ML estimates (not calculations):

Ba₃CrTa₂O₉ [P-3m1, trigonal] was studied in ML-r²SCAN+U, where its average acoustic velocity equals 3.93 km s⁻¹.

Within ML-r²SCAN+rVV10 and r²SCAN, CaSb₂F₁₂ [P-1, triclinic] is found to have a ⟨ħω_LO⟩ of 40.6 meV.

Within ML-r²SCAN, Ba₄In₃Cu₂₃Sn₇ [R3, rhombohedral] is found to have an average imaginary part of the interband relative permittivity (800–2500 nm) of 52.3.

Na(H₂SO₃)(HSO₃) [Pc, monoclinic] was studied in ML-r²SCAN, where its estimated ∂Eg/∂(ln V) equals -0.39 eV.